Approximate values: calculated results with some random noise added.

We report the approximate r²SCAN migration barrier ΔE_m in all three dimensions (upper limit) for interstitial copper (Cu_i) diffusion in garnet YAG (charge state +2, unpaired electrons: 1) as 0.5 eV.
System: N migration by the interstitial mechanism in Ga2O3 (C2/m, β-phase, charge +3); functional: approximate r²SCAN; activation barrier for migration along the (2 0 -1) plane (upper bound): about 1.92 eV.
The approximate r²SCAN functional places the activation barrier for migration along the (1 0 0) plane (upper bound) for interstitial iron (Fe_i) diffusion in θ-alumina (charge state +3, unpaired electrons: 5) at 1.27 eV.
[approximate r²SCAN] The activation barrier for migration along the (2 0 -1) plane (upper bound) for oxygen-vacancy-assisted migration of oxygen-site carbon in β-gallium oxide (charge state 0) is about 2.93 eV.
In the approximate r²SCAN description of aluminum-vacancy-assisted migration of aluminum-site tin in corundum alumina (charge state -2) (remark: 1 of the search's elastic bands or relaxations gave no result, which could hide a lower path), the migration barrier ΔE_m in all three dimensions (upper limit) is 2.32 eV.
The short answer is that the approximate r²SCAN migration barrier ΔE_m in all three dimensions (upper limit) for interstitial cobalt (Co_i) diffusion in rhombohedral yttrium oxyfluoride (charge state +1, unpaired electrons: 2) (remark: In r2SCAN the search met a form with two or more host atoms on other elements' sites, 1.6 eV under the path's top) is about 3.24 eV.
At the approximate r²SCAN level, the migration barrier ΔE_m in all three dimensions (upper limit) for interstitial antimony (Sb_i) diffusion in wurtzite aluminum nitride (charge state -1) (remark: r2SCAN's barrier changed by +0.52 eV from the smaller supercell to the larger, so it may not be converged in the cell's size) is 2.3 eV.
Within the approximate r²SCAN approximation, the migration barrier ΔE_m in all three dimensions (upper limit) for interstitial molybdenum (Mo_i) diffusion in orthorhombic yttrium fluoride (charge state +2, unpaired electrons: 2) takes the value about 2.36 eV.
For interstitial lanthanum (La_i) diffusion in 4H-silicon carbide (charge state +3), approximate r²SCAN gives the migration barrier ΔE_m in all three dimensions (upper limit) as 3.8 eV.
